| crystal | symmetry | system | method | remark | result |
|---|---|---|---|---|---|
| amorphous Hf₀.₄₃Si₀.₃₂Zr₀.₂₅O₁.₁₅N₀.₅₆₇ | - | - | ML-r2SCAN+rVV10 | a learned potential made the glass | Young's modulus of elasticity 141 GPa |
| LuAgMg₂S₄ | Cmmm, No. 65 | (3 1 1) slab | ML-DFT-r2SCAN | - | surface energy γ 0.55 J/m2 |
| V2Fe3Ga | Cmmm | - | ML-DFT-r2SCAN | - | Drude plasma energy ħΩ_p 3.28 eV |
| V3Pd on CdS(000-1) | - | - | ML-r2SCAN with HSE06 band edges | this method failed a lab check | n-type Schottky barrier height 0.42 eV |
| (H5O2)(BiF4) | P21/c | - | ML-r2SCAN+rVV10 | - | electron band mass 1.47 m0 |
| Zn0.5625Cd0.4375S0.625Te0.375/Hg0.5625Mg0.4375S on Zn0.6875Cd0.3125Se(001) | - | - | ML-HSE06 + spin-orbit coupling | this method failed a lab check | VBM of Zn₀.₅₆₂₅Cd₀.₄₃₇₅S₀.₆₂₅Te₀.₃₇₅ relative to Hg₀.₅₆₂₅Mg₀.₄₃₇₅S 0.92 eV |
| Mg₂GaPH₄ | Pc, No. 7 | - | ML-r2SCAN+rVV10 | - | predicted band gap 3.29 eV |
| CaSrPb₂O₆ | Pmn2₁, No. 31 | (0 1 0) slab | ML-DFT-r2SCAN | - | ionization energy 6.43 eV |